Surrogate-model predictions

compound; method; remark; work of separation [J/m²]
RhSi(110) [P2_13] on top of TiRu(100) [Pm-3m]; ML-estimated r2SCAN+rVV10; -; 4.15
I41/amd Mo2N(001) on Pm-3m SmRh(100); ML-estimated r2SCAN+rVV10; -; 3.79
Ba2TiO4(001) [P2_1/c] on top of CaZnF4(101) [I4_1/a]; ML-estimated r2SCAN+rVV10; -; 0.98
Pnnm FeSe2(001) on Pnna BiTaO4(100); ML-estimated r2SCAN+rVV10; -; 1.4
P63/mmc Ta2GaC(0001) on Im-3m Na(100); ML-estimated r2SCAN+rVV10; -; 1.53
Fd-3m NdPt2(110) on Pm-3m ZrRh3(100); ML-estimated r2SCAN+rVV10; -; 3.81
SrNb4O6(001) [P4/mmm] on top of As2Se3(010) [P2_1/c]; ML-estimated r2SCAN+rVV10; this method failed a lab check: work of separation; 0.91
IrO2(110) [P4_2/mnm] on top of PrHg(110) [Pm-3m]; ML-estimated r2SCAN+rVV10; -; 3.9
Ni(100) [Fm-3m] on top of TiSi(210) [Pnma]; ML-estimated r2SCAN+rVV10; -; 4.57
C2/m TiO(20-1) on P4/nmm AgLaOS(102); ML-estimated r2SCAN+rVV10; this method failed a lab check: work of separation; 1.67
fluorite-type PbF2(111) covered by CuAu(101); ML-estimated r2SCAN+rVV10; this method failed a lab check: a work of adhesion's change between two substrates; 0.66
Cu3Au(111) [Pm-3m] on top of K2O(111) [Fm-3m]; ML-estimated r2SCAN+rVV10; this method failed a lab check: work of separation; 0.62